These calculated values have been blurred a little, so none is exact.

[approximate r²SCAN+rVV10] The unrelaxed work of adhesion for the single-layer HfSe<sub>2</sub>/NbS<sub>2</sub> interface is about 0.5 J/m2.
The unrelaxed work of adhesion obtained with approximate r²SCAN+rVV10 for monolayer MoS2 on Al(100) is 0.43 J/m2.
With exchange and correlation described by approximate r²SCAN, the unrelaxed W<sub>sep</sub> for the crystalline Os<sub>3</sub>Nb–amorphous Al<sub>2</sub>O<sub>3</sub> interface (remark: a learned potential made the glass) is about 2.54 J/m2.
Question: For the crystalline WN–amorphous HfSiO<sub>4</sub> interface, interfacial oxygen 7 nm⁻² (remark: a learned potential made the glass), what is the unrelaxed W<sub>sep</sub> in approximate r²SCAN? Answer: about 2.7 J/m2.
In this work, the unrelaxed W<sub>sep</sub> for the crystalline Hf<sub>3</sub>TiN<sub>4</sub>–amorphous ZrO<sub>2</sub> interface, interfacial oxygen 4.5 nm⁻² (remark: a learned potential made the glass) at the approximate r²SCAN level is about 5.35 J/m2.
Approximate r²SCAN | the crystalline HfTaC<sub>2</sub>–amorphous HfO<sub>2</sub> interface, interfacial oxygen 2 nm⁻² (remark: a learned potential made the glass) | unrelaxed W<sub>sep</sub> | 3.99 J/m2
We report the approximate r²SCAN+rVV10 unrelaxed work of adhesion for the single-layer GeS/Ni (100) interface (remark: the sheet didn't stay whole) as about 4.15 J/m2.
Approximate r²SCAN+rVV10 | the single-layer HfSe<sub>2</sub>/TaS<sub>2</sub> interface | unrelaxed work of adhesion | 0.2 J/m2
The approximate r²SCAN+rVV10 unrelaxed work of adhesion for the single-layer ZrSe<sub>2</sub>/WSi<sub>2</sub> (110) interface is 1.0 J/m2.
Method: approximate r²SCAN; property: unrelaxed W<sub>sep</sub>; structure: the crystalline Zr<sub>3</sub>ScN<sub>4</sub>–amorphous ZrO<sub>2</sub> interface (remark: a learned potential made the glass); value: 2.35 J/m2.
Evaluating the unrelaxed W<sub>sep</sub> for largely disordered Pb on amorphous ZrO2 with 7 O/nm² between them (remark: a learned potential made the glass) with approximate r²SCAN gives 3.4 J/m2.
What does approximate r²SCAN give for the unrelaxed W<sub>sep</sub> of the largely disordered BaNi–amorphous HfSiO<sub>4</sub> interface, interfacial oxygen 4.5 nm⁻² (remark: a learned potential made the glass)? about 2.14 J/m2.
For the unrelaxed W<sub>sep</sub> for crystalline W3HfN4 on amorphous HfO2 with 2 O/nm² between them (remark: a learned potential made the glass), the approximate r²SCAN value is about 4.38 J/m2.
Next is the crystalline VN–amorphous ZrO<sub>2</sub> interface (remark: a learned potential made the glass), where approximate r²SCAN puts the unrelaxed W<sub>sep</sub> at 2.6 J/m2.
Using approximate r²SCAN, we find that the unrelaxed W<sub>sep</sub> for crystalline VW on amorphous Al2O3 with 4.5 O/nm² between them (remark: a learned potential made the glass) is 1.75 J/m2.
With exchange and correlation described by approximate r²SCAN+rVV10, the unrelaxed work of adhesion for the single-layer α-In<sub>2</sub>Se<sub>3</sub> (octahedral In down)/Cd (10-10) interface is about 0.66 J/m2.
The approximate r²SCAN result for the unrelaxed W<sub>sep</sub> of the crystalline W<sub>3</sub>Al–amorphous HfO<sub>2</sub> interface (remark: a learned potential made the glass) is 3.61 J/m2.
